Estimates, from a fitted model

For each compound: ML-estimated band gap [eV]; ML-estimated Vickers hardness H_V [GPa]; ML-estimated dielectric constant; ML-estimated bulk modulus K [GPa]; ML-estimated Debye temperature [kelvin]
Y1.9Yb0.1O3 (Ia-3) is 5.6 9 12 149 484
BiGdOSe2 is 0.70 2.0 61 64 196
TiCu3AgTe4 is 0.9 2.7 12 45.1 211
HfHgN2 is 2.0 7.2 21 138 251
Li0.03Mn0.96Cu0.04O2 (Fd-3m) is 1.4 10 17 145 561
Nd4Br6O is 0.8 2.1 11 29.9 173
Ba0.8Ca0.2Lu6Ge7O24 is 5.3 8 10 128 401
Cu2GeSe0.72S2.28 is 1.5 3.3 13 76 299
K2YSnSe5 is 2.0 1.8 11 23.1 180
Al3Sb7Te2Se16 is 1.1 1.1 51 26.4 175
Cu0.425Ag0.075GePb1.75S4 is 1.6 1.6 34 38.1 203
GdCrHO5 (P21/c) is 2.6 3.8 11 71 352
BiCl0.98Br0.02 is 0.61 0.56 24 21.5 119
SrYSiH (P3m1) is 0.74 4.0 21 51 343
CrTl2P2S7 (C2/c) is 1.6 1.2 12 23.9 182
KNb0.9As0.1Se2O7 is 3.7 2.8 21 29.4 305